Properties predicted by machine learning for materials that may not exist (not first-principles results):

ML-r2SCAN run on (001)-oriented tetragonal HoCr4Al8 surface in I4/mmm finished: tensile surface stress averaged over directions = 1.00 N/m
ML-r2SCAN run on Ru6BiPt12 in R-3, (21-31) surface finished: tensile surface stress averaged over directions = 3.38 N/m
ML-r2SCAN+U run on RbKCoO3 in P21/m, (012) surface finished: tensile surface stress averaged over directions = 0.22 N/m
ML-r2SCAN run on (10-10)-oriented trigonal ZrMo3O8 surface in P-3m1 finished: tensile surface stress averaged over directions = -0.29 N/m
ML-r2SCAN+rVV10 run on Ac2SnS in I41/amd, (001) surface finished: tensile surface stress averaged over directions = 0.91 N/m
ML-r2SCAN+U run on (010)-oriented orthorhombic Co2(SO3)F2 surface in Pnma finished: tensile surface stress averaged over directions = 0.84 N/m
ML-r2SCAN run on (103)-oriented orthorhombic SrZn2Ga5 surface in Immm finished: tensile surface stress averaged over directions = 1.41 N/m
ML-r2SCAN run on (001)-oriented tetragonal ThFe2Ge2 surface in I4/mmm finished: tensile surface stress averaged over directions = 1.23 N/m
ML-r2SCAN run on (100)-oriented cubic GaPd surface in Pm-3m finished: tensile surface stress averaged over directions = 1.22 N/m
ML-r2SCAN+rVV10 run on (101)-oriented tetragonal NaMg2InSe4 surface in I-42m finished: tensile surface stress averaged over directions = 0.06 N/m
ML-r2SCAN run on (112)-oriented orthorhombic Mg16Ag2Ge3B surface in Pmm2 finished: tensile surface stress averaged over directions = 0.97 N/m
ML-r2SCAN run on (210)-oriented orthorhombic CdVO3Cl surface in Pnma finished: tensile surface stress averaged over directions = 0.75 N/m
ML-r2SCAN+rVV10 run on PbS2 in I4/mcm, (101) surface finished: tensile surface stress averaged over directions = 0.30 N/m
ML-r2SCAN run on (013)-oriented orthorhombic Be2Si surface in Pnma finished: tensile surface stress averaged over directions = 1.21 N/m
ML-r2SCAN+rVV10 run on (0001)-oriented hexagonal LaMg3P3 surface in P63/mmc finished: tensile surface stress averaged over directions = 0.03 N/m
ML-r2SCAN run on (001)-oriented monoclinic La4Fe7Ge6 surface in C2/m finished: tensile surface stress averaged over directions = 1.21 N/m